Estimates for ideal, clean interfaces

Al4CO4 (110) with an YAg (110) overlayer
functional: ML-predicted r2SCAN+rVV10
remark: this method failed a lab check: work of separation
work of separation W_sep: 1.64 J m-2

CuAl (11-2) with a HfSiS (001) overlayer
functional: ML-predicted r2SCAN+rVV10
work of separation W_sep: 0.78 J m-2

CaTi2O4 (010) with a TiH2 (101) overlayer
functional: ML-predicted r2SCAN+rVV10
work of separation W_sep: 2.18 J m-2

P63/mmc CaIn2P2(0001) on I4/mmm La2O2Te(101)
functional: ML-predicted r2SCAN+rVV10
work of separation W_sep: 0.81 J m-2

CuSbS2 (001) with an Ag2ZnSnS4 (110) overlayer
functional: ML-predicted r2SCAN+rVV10
work of separation W_sep: 0.64 J m-2

R-3m PtCoO2(0001) on R-3m B(10-11)
functional: ML-predicted r2SCAN+rVV10
remark: this method failed a lab check: work of separation
work of separation W_sep: 5.58 J m-2

Fd-3m HfW2(100) on Pnma Ir2Si(010)
functional: ML-predicted r2SCAN+rVV10
work of separation W_sep: 5.44 J m-2

B6P (10-11) with a GdSb (100) overlayer
functional: ML-predicted r2SCAN+rVV10
remark: this method failed a lab check: work of separation
work of separation W_sep: 2.28 J m-2

AgLaOS (001) with a Hf2Si (101) overlayer
functional: ML-predicted r2SCAN+rVV10
remark: this method failed a lab check: work of separation
work of separation W_sep: 2.64 J m-2

AuI (001) with a ZrTe3 (001) overlayer
functional: ML-predicted r2SCAN+rVV10
remark: this method failed a lab check: work of separation
work of separation W_sep: 0.22 J m-2

Pd(001) on MoB2(10−14) (rhombohedral MoB2 structure)
functional: ML-predicted r2SCAN+rVV10
remark: this method has passed no lab check, and failed one on pairs that react
work of separation W_sep: 3.97 J m-2

CuPd (110)/Li2SiO3 (100) interface
functional: ML-predicted r2SCAN+rVV10
remark: this method failed a lab check: a work of adhesion's change between two substrates
work of separation W_sep: 0.66 J m-2

P63/mmc NiAs(10-11) on F-43m AlSb(110)
functional: ML-predicted r2SCAN+rVV10
remark: this method failed a lab check: work of separation
work of separation W_sep: 1.34 J m-2

VB (001) with a CoSn2 (100) overlayer
functional: ML-predicted r2SCAN+rVV10
work of separation W_sep: 2.5 J m-2

P4/mbm V3B2(100) on Fd-3m Fe3O4(100)
functional: ML-predicted r2SCAN+rVV10
work of separation W_sep: 4.28 J m-2

bcc W (110) with a VRh3 (111) overlayer
functional: ML-predicted r2SCAN+rVV10
work of separation W_sep: 5.51 J m-2

Na (100) with a Ta2GaC (0001) overlayer
functional: ML-predicted r2SCAN+rVV10
work of separation W_sep: 1.53 J m-2

Pt (001)/YAlO3 (100) interface
functional: ML-predicted r2SCAN+rVV10
remark: this method failed a lab check: a work of adhesion's change between two substrates
work of separation W_sep: 1.58 J m-2

Na (110) with a ScSe (100) overlayer
functional: ML-predicted r2SCAN+rVV10
work of separation W_sep: 0.49 J m-2

CdZnTe2 (112) [zincblende (110)] with a MgSe2 (110) overlayer
functional: ML-predicted r2SCAN+rVV10
work of separation W_sep: 0.79 J m-2

I41md TaAs(103) on Cmcm DyCl3(010)
functional: ML-predicted r2SCAN+rVV10
remark: this method failed a lab check: work of separation
work of separation W_sep: 0.22 J m-2

ZrSi2 (021) with a LiGa (111) overlayer
functional: ML-predicted r2SCAN+rVV10
work of separation W_sep: 1.19 J m-2

SiC (111)A [F-43m] with an AlTi4N3 (0001) overlayer
functional: ML-predicted r2SCAN+rVV10
remark: this method failed a lab check: work of separation
work of separation W_sep: 5.26 J m-2

ZnCl2 (010) with a bcc W (110) overlayer
functional: ML-predicted r2SCAN+rVV10
remark: this method failed a lab check: work of separation
work of separation W_sep: 1.39 J m-2